Estimates for ideal, clean interfaces

At the ML-r2SCAN+rVV10 level, Cmcm Hf3AlN(021)/Cmcm CsCuO(100) (remark: this method failed a lab check: work of separation) shows an interfacial work of separation of 1.6 J/m².